## amorphous Al73Nb22Cu5 oxide
ML-r²SCAN+rVV10 results
remark: a learned potential made the glass
elastic modulus: 138 GPa

## Gd₃Si₅/BeTe(110) stack
ML-r2SCAN results
interface energy per unit area: -0.2 J/m2

## SrTe(100) covered by CoSn(101̄0)
ML-r²SCAN+rVV10 with HSE06 band edges results
remark: this method failed a lab check
electron Schottky barrier: 0.9 eV

## Ba₂OSe (P3₁21)
ML-r²SCAN+rVV10 results
estimated energy band gap: 2.5 eV

## LaMg4Al2 (P42/mnm), (301) surface
ML-r2SCAN results
workfunction: 3.6 eV

## amorphous antimony-tellurium-selenium (11 at.% Sb, 34 at.% Te and 55 at.% Se)
ML-r²SCAN+rVV10 results
remark: a learned potential made the glass
energy of formation from the elements: 0.0 eV per atom

## Th2Np2GaN8 (P-1)
ML-r2SCAN results
total (electronic + ionic) dielectric constant: 34

## Bi₇Ta₃O₁₈ (P1), W atom occupying a Ta lattice site
ML-HSE06 results
remark: further charges may be stable
(+1/0) donor level above the valence band: 2.8 eV

## Mo₂GeN (P6̄m2)
ML-r2SCAN results
G-modulus: 106 GPa

## Ga₈BiSb₇ (P6₃/mmc)
ML-r²SCAN+rVV10 results
G-modulus: 32 GPa

## CaY₂HfO₆ (R3)
ML-r2SCAN results
heat of formation: -3.7 eV per atom

## Sr4Sc6Cu10Au5 (P4/mbm)
ML-r2SCAN results
heat of formation: -0.4 eV per atom

## P63/mmc Ti(0001) on P43212 Cu2S(101)
ML-r²SCAN+rVV10 results
remark: this method failed a lab check
work per unit area to separate the interface into two free surfaces: 3.6 J/m2

## copper aluminum diselenide (Pna2₁), Mg atom occupying a Cu lattice site, in the growth limit that most favours this defect
ML-r²SCAN with HSE06 band edges results
remark: further charges may be stable
defect formation energy with E_F halfway between the VBM and CBM: 0.8 eV

## Pd₂₁Pb₂P₆ (Fm3̄m), (100)-oriented surface
ML-r2SCAN results
surface energy σ: 1.3 J/m2

## TiMnMo₆N₄O (P6̄m2)
ML-HSE06 results
estimated energy band gap: 0.0 eV

## GdSc₇Si₄O₄ (Cmcm), Sc_Si–Si_Sc double antisite, charge: 0
ML-r2SCAN results
antisite pair formation energy (nearby sites): 4.9 eV

## Ta₄Mn₃GaNi₄Ir₆ (Cmce), (150)-oriented surface
ML-RPBE results
DFT-RPBE adsorption energy E_ads of H: -0.6 eV

## Sr₂Zr₂Ta₄N₉ (C2/m)
ML-r2SCAN results
G-modulus: 129 GPa

## ordered Hg₀.₅Zn₀.₅Se (P31m), Eu atom occupying a Hg lattice site
ML-HSE06 results
remark: further charges may be stable
(+1/0) donor level above the valence band: 0.3 eV

## ordered Al₁.₇₅Ga₀.₂₅HgS₄ (R3), T = 300 K
ML-r²SCAN+rVV10 results
lattice thermal conductivity κ_l in the absence of isotopic disorder: 1.5 W m⁻¹ K⁻¹

## fcc gallium, dilute Sn impurity
ML-r2SCAN results
enthalpy of solution from the pure element: 0.8 eV

## amorphous Hf47Ti37La16 oxide
ML-r²SCAN with HSE06's shift results
remark: a learned potential made the glass; this method failed a lab check
estimated Tauc bandgap E_g: 4.4 eV

## Mo(110) on CuAlO2(01−12) (delafossite structure)
ML-r²SCAN+rVV10 with HSE06 band edges results
electron Schottky barrier: 1.8 eV